Rough figures, taken from calculations and perturbed at random.

For Hf_i diffusion in InP (q=+4), we find the approximate r²SCAN migration barrier (in all three dimensions) to be 2.7 eV.
We report the approximate r²SCAN segregation energy (from the interior of Ge) for Ga_Ge or Ga_Si at the Si0.5Ge0.5/Ge(001) heterointerface (0.78×10¹⁴/cm²) (remark: the alloy is an ordered stand-in) as about 0.06 eV.
This section concerns Pd_i diffusion in zinc-blende BN (q=+2, unpaired electrons: 2) (remark: If the spin changes on the way, to 0 unpaired electrons, the barrier in r2SCAN could be as low as 2.29 eV; In HSE06 the form with 0 unpaired electrons is 0.10 eV lower, and its own barrier is 2.36 eV), whose migration barrier (in all three dimensions) in approximate HSE is about 2.46 eV.
With exchange and correlation described by approximate HSE, the binding energy (positive if they attract) (between neutral defects) for N on O's site next to interstitial F in alpha-quartz SiO2 (P3221) (remark: N_O–F_i can rearrange into a lower defect; F_i can rearrange into a lower defect) is 2.5 eV.
